Source of all values: a machine-learned model estimating the named method's output, not calculations or measurements. Some random noise has been added.

The ML-HSE06 result for the defect binding energy (pair and separate parts all uncharged, positive means bound) of the 1NN complex of a single Ca atom replacing Si with the Cl interstitial in Si2N2O (Cmc21) is about 2.3 eV.
Question: For Li occupying one Ge site in the first coordination shell of one Al atom in place of a host Ge atom in SiGe (F-43m), what is the pair binding energy (neutral charge states, negative if unbound) in ML-HSE06? Answer: 0.59 eV.
At the ML-r2SCAN level, the interface segregation energy (lowest-energy interface site minus semiconductor bulk site) for an extra Na atom between lattice sites sitting between the Na film and the Si(001) surface (remark: an idealized interface) is about -1.1 eV.
The defect-pair binding energy obtained with ML-HSE06 for a single Sb atom replacing Si as a nearest neighbour of one Pd atom in place of a host Si atom in SiGe, ordered as zinc blende (the real alloy is random) (remark: all defects neutral) is 1.53 eV.
We consider an empty B lattice site paired with As occupying one B site at nearest-neighbour distance in bulk hexagonal BN, for which the ML-HSE06 association energy (energy released on pairing, with all species neutral) is 5.3 eV.
With the ML-r2SCAN+rVV10 functional, the work of separation for baddeleyite-type ZrO2(-111) coated with Ag(111), with 3.8 atoms/nm² of O at the boundary (remark: this method failed a lab check: a work of adhesion's change between two substrates) works out to 1.34 J/m2.
For the neutral-pair binding energy of the nearest-neighbour configuration of the Ni interstitial and the Se-on-C substitution in diamond, ML-HSE06 yields 1.6 eV.
In the ML-HSE06 description of the first-neighbour pair formed by one F atom in an interstitial position and the Nb_i defect in Ge (Fd-3m), the binding energy (separated minus paired, all defects neutral) is about 1.1 eV.
The table lists the ML-r2SCAN+rVV10 relaxed separation energy per unit area for Bi(0001) on V-ended VB2(0001) (aluminium diboride structure) with 5.7e14 Mn atoms per square centimetre where the two meet (remark: this method has passed no lab check, and failed one on pairs that react) as 2.1 J/m².
Going by ML-HSE06, the binding energy (energy released when two neutral defects form a neutral pair) for a vacancy left by a missing O atom adjacent to Mo substituting for Si in HfSiO4 should be 3.8 eV.
With the ML-HSE06 functional, the defect binding energy (pair and separate parts all uncharged, positive means bound) for a pair of adjacent defects in SiGe (F-43m) comprising Mn occupying one Ge site and an extra Zn atom between lattice sites works out to 2.4 eV.
In ML-HSE06, the pairing energy (isolated neutral defects minus neutral pair, positive if bound) associated with W on the Ge sublattice directly beside the O vacancy in GeO2 (P3121) is 1.58 eV.
Next is Cu occupying one Ge site as a nearest neighbour of the Ag_i defect in rutile GeO2, where ML-HSE06 puts the pair binding strength (energy by which the neutral pair lies below its separate neutral constituents) at 4.0 eV.
Estimated interfacial work of separation for Cd(0001) bonded to HfO2(001) (tetragonal zirconia structure) with 5.6e14 O atoms per square centimetre in between (remark: not checked against measurements) (ML-r2SCAN): about 1.55 J/m2.
In this work, the relaxed adhesion energy (work per area to split the interface, minimized over which surface keeps the impurity) for the Tl(0001)-on-V-ended VB2(0001) (aluminium diboride structure) interface carrying F at 1.29 monolayer coverage (remark: not checked against measurements) at the ML-r2SCAN level is 0.3 J/m².
